Estimated by a model fitted to DFT

Task: estimate the ML-predicted HSE06 result for an extra Cr atom between lattice sites next to a single Mg atom replacing Hf in monoclinic HfO2 [P21/c] (remark: shallow levels aren't counted).
Answer: -1/-2 ionization level above the VBM 4.42 eV

Task: estimate the ML-estimated HSE06 result for the Lu_Be-Si_Be pair in wurtzite BeO [P63mc].
Answer: binding energy (attraction positive) for Lu_Be(-1) + Si_Be(0) → Lu_Be–Si_Be(-1) 2.54 eV

Task: estimate the ML-estimated HSE06 result for a complex of a boron atom occupying a silicon site and bromine at a nitrogen site in beta-Si3N4 [P63/m].
Answer: binding energy of the -1 complex 1.11 eV

Task: estimate the ML-predicted HSE06 result for the Be_Zr substitutional defect and Mg at a site normally held by Hf side by side in HfZrO4 [Pc] (an ordered alloy) (remark: shallow levels aren't counted).
Answer: thermodynamic charge transition level (-2/-4) from the valence band 1.92 eV